compound  space group  theory  remark  result
CuMg(CN)4  Cmcm, #63  ML-r2SCAN+rVV10  -  electron effective mass m* 10 m0
SrVO3 on AlGaN2(000-1)  -  ML-r²SCAN  -  interfacial energy σ -1.0 J m-2
Zr in hcp Co at 850 K  -  ML-r²SCAN  -  Gibbs energy of GB segregation -0.9 eV
ZnO(0001)–Eu interface  -  ML-r2SCAN with HSE06 band edges  this method failed a lab check  Schottky barrier Φ_n -0.3 eV